Surrogate-model predictions

crystal, theory, remark, work of separation [J/m²]
C2/m TaSb2(20-1) on P63/mmc Pm(0001), estimated r2SCAN+rVV10, -, 2.36
ZrIr3(110)/TiSi2(001) (Fddd) stack, estimated r2SCAN+rVV10, -, 5.39
Fm-3m MgO(100) on I-4 ZnIn2Se4(100), estimated r2SCAN+rVV10, -, 0.19
Ir(001)/WSi-terminated W5Si3(110) stack, estimated r2SCAN+rVV10, "this method has passed no lab check, and failed one on pairs that react", 5.81
AlB2-type YSi2(10-10)/SrPd2(111) stack, estimated r2SCAN+rVV10, -, 2.43
Sn(110)/P2O5(100) stack, estimated r2SCAN+rVV10, this method failed a lab check: work of separation, 0.24
Pd(100)/CaF2(110) stack, estimated r2SCAN+rVV10, this method failed a lab check: work of separation, 0.63
cubic ZnS(110)/KAuO2(001) stack, estimated r2SCAN+rVV10, -, 0.24
I4/mcm CuAl2(211) on Fm-3m Pb(110), estimated r2SCAN+rVV10, -, 1.34
PdP2O6(010)/Ba2PbO4(001) stack, estimated r2SCAN+rVV10, -, 0.57
Al3Sc(111)/RuB2(210) stack, estimated r2SCAN+rVV10, "this method has passed no lab check, and failed one on pairs that react", 3.07
P63/mmc PtSn(10-11) on Pnma PtGe(001), estimated r2SCAN+rVV10, -, 2.3
Fm-3m Ag(111) on P63/mmc Co(10-11), estimated r2SCAN+rVV10, -, 2.59
ScSe(100)/Ag3Sn(001) stack, estimated r2SCAN+rVV10, -, 1.04
ZnSe2(110)/Ca2PI(10-14) stack, estimated r2SCAN+rVV10, -, 1.01
cubic GaN(110)/PbI2(0001) [4H polytype] stack, estimated r2SCAN+rVV10, -, 0.25